Estimates, from a fitted model

# ML-estimated energy gap [electronvolts]; ML-estimated bulk modulus [gigapascals]; ML-estimated melting point [kelvins]; ML-estimated volume per atom [Å³]
Mg0.98Zn0.02MoO4 is 4.88 84 1400 13.57
KV4Ag11S16 is 1.38 28.2 970 23.5
CaYb2TiMo3O15 is 3.35 111 1700 13.45
KMnP2HClO7 is 2.72 34.7 950 13.88
Na2HgGe2S6 is 2.69 26.0 850 24.0
TiC2(ON)2 is 2.92 25.0 710 13.79
Ba3CaRhO6 is 0.98 101 1800 16.00
CuCr1.3Ge0.7Se4 is 0.80 58 1100 20.9
PrCr5IO11 is 2.19 161 2000 11.46
In2S1.2Se1.8 is 1.89 30.4 1100 27.1
K2Sr3(SnSe4)2 is 2.14 22.2 1200 30.8
BaTi0.06Pt3.94O8 is 0.95 164 1700 13.23
Cmcm KHo2Na3Te5 is 1.82 25.5 1300 32.7
BaSe0.2S0.8 is 3.53 45.4 2200 33.1
Al0.85Ga0.15As0.43Sb0.57 is 1.50 65 1300 26.0
CeV2FeO8 is 1.71 92 1500 13.57
Ga5AgS8 is 2.89 48.5 1300 21.5
Ba2Mn0.1CuSi1.9O7 is 2.87 91 1800 15.14
Sm4Ga0.96In0.04SbS9 is 2.22 63 1500 22.5
K2LiGaO3 is 4.62 55 1200 14.75
MnAlNO is 3.15 162 1900 10.90
Ag2B7.52Bi0.48O13 is 3.43 73 1000 10.87
CrSb2Cl2O11 is 2.83 23.9 620 16.06
KTl0.85Li0.15O2 is 2.32 70 1200 15.95